# A fitted model's guesses

Calculations on the (10-1) surface of FrLiMgH4 (P21) with ML-r²SCAN yield a surface energy per unit area of 0.25 J m-2.
With ML-r2SCAN+rVV10, we obtain for C8B12Ag2FeN4O2S2 (P2_1/c, no. 14) an effective mass of holes of 2.45 m_0.
Calculations on melt-quenched amorphous 53Ta2O5–47Ga2O3 (mol%) with ML-r2SCAN+rVV10 (remark: a learned potential made the glass) yield a modulus of elasticity of 89 GPa.
Calculations on the (001) surface of Li3Sr3La5O12 (Pm) (from the bulk band edges) with ML-r²SCAN yield an IP of 4.28 eV.
With ML-r²SCAN, we obtain for amorphous zirconia with a largely disordered Hf3Cu metal gate, with 2 O/nm² at the interface (remark: a learned potential made the glass; this method failed a lab check) an EWF of 3.60 eV.
With ML-r2SCAN+rVV10, we obtain for melt-quenched amorphous 73.4HfO2–23.4Ta2O5–3.2Sc2O3 (mol%) (remark: a learned potential made the glass) a modulus of elasticity of 128 GPa.
Calculations on FrTmO2 (R-3m, no. 166) with ML-r²SCAN (remark: without LO-TO splitting) yield a highest phonon wavenumber at q = 0 (without LO–TO splitting) of 481 cm^-1.
Calculations on NaNbMoO6 (P3, no. 143) with ML-HSE yield an estimated energy gap of 4.57 eV.